# ML estimates for materials that may not exist

We ran ML-DFT (r2SCAN) on AgPd2Ca3 in Cmmm and found that its unscreened plasma frequency is 5.03 eV.
When the neutral V_Ni defect in Ni17Fe16Lu15 in F-43m (Ni-rich limit) is calculated with ML-DFT (r2SCAN), the formation energy is 0.64 eV.